Machine-learning estimates, not calculations

Formula & Symmetry & Case & Theory & Remark & Result \\
\hline
zinc-blende GaP & F-43m & C on P's site next to Nb on Ga's site & ML-predicted HSE06 & - & E_B (neutral) 1.63 eV \\
alpha-quartz SiO2 & P3221 & I on O's site next to interstitial K & ML-predicted HSE06 & shallow levels aren't counted & (+3/+2) level measured from the valence band maximum 0.02 eV \\
4H-SiC & - & O_Si-F_i pair & ML-HSE06 & shallow levels aren't counted & location of ε(+1/0) above the valence band edge 1.76 eV \\
bixbyite In2O3 & - & S atom occupying an O site beside C replacing an O atom & ML-HSE06 & - & binding energy for C_O(+4) + S_O(0) → C_O–S_O(+4) 0.36 eV \\
polar orthorhombic HfO2 & - & -6 state of Be_Hf bound to a nearest-neighbour Hf vacancy & ML-predicted r2SCAN & - & long-range migration barrier 1.89 eV \\
monoclinic ZrO2 & P21/c & one Cl atom in an interstitial position immediately neighbouring the Mn_i defect & surrogate HSE06 & - & binding energy (positive if they attract) (Cl_i(0) + Mn_i(0) → Cl_i–Mn_i(0)) 0.61 eV \\
wurtzite AlN & P63mc & nearest-neighbour configuration of Cd on the Al sublattice and Ti at a site normally held by Al & ML-HSE06 & - & binding energy (positive if they attract) (Cd_Al(-1) + Ti_Al(0) → Cd_Al–Ti_Al(-1)) 0.15 eV \\
beta-Ga2O3 & C2/m & Ge in place of one Ga atom beside C substituting for Ga & ML-estimated HSE06 & shallow levels aren't counted & transition level below conduction band (+2/0) 0.25 eV \\
rhombohedral LaAlO3 & R-3c & substitutional Sc on the Al sublattice next to a Sr_La substitution & estimated HSE06 & - & E_B (neutral) 0.13 eV \\
zinc-blende GaAs & F-43m & O_As-Li_i complex & ML-predicted HSE06 & - & binding energy (positive if they attract) (O_As(-1) + Li_i(+1) → O_As–Li_i(0)) 0.89 eV \\
β-Si3N4 & - & single Li interstitial with the H interstitial as its nearest neighbour & estimated HSE06 & shallow levels aren't counted & ε(+2/0) above the valence band maximum 2.33 eV \\
Cu2O & Pn-3m & Ag migration by the interstitial mechanism, cuprite, charge +2 & ML-predicted HSE06 & - & migration energy 0.42 eV \\